{"compound": "BaPdS2", "space_group": "#63", "method": "ML-HSE", "high-frequency dielectric constant": 6.15}
{"compound": "Ta3Mn(PO4)6", "space_group": "P1", "method": "ML-r2SCAN+U", "predicted band gap Eg [eV]": 1.56}
{"compound": "CdTe(110) covered by Ir2P", "method": "ML-r2SCAN with HSE06 band edges", "remark": "this method failed a lab check", "n-type SBH [eV]": 0.24}
{"compound": "Zr8B12Pd4Rh5", "space_group": "#187", "method": "ML-r²SCAN", "bulk modulus K [GPa]": 218}
{"compound": "Si3N4", "space_group": "#159", "system": "chromium atom occupying a silicon lattice site", "method": "ML-HSE", "remark": "further charges may be stable", "ε(−/0) − Ev [eV]": 2.89}
{"compound": "RbAsSe2", "space_group": "#15", "system": "(100) surface", "method": "ML-r²SCAN", "valence band maximum below the vacuum level [eV]": 4.75}
{"compound": "F-43m GaSb(100)/Immm Sr2PdO3(001)", "method": "ML-r2SCAN+rVV10", "remark": "this method failed a lab check", "work of separation [J/m²]": 0.82}
{"compound": "Ca2HfSe4", "space_group": "#65", "method": "ML-r²SCAN", "rigidity modulus [GPa]": 29.5}